Surrogate-model predictions

With ML-r2SCAN+rVV10, we obtain for TaSi₂(0001)/Pt₃Si(110) an ideal work of separation of 3.97 J/m2.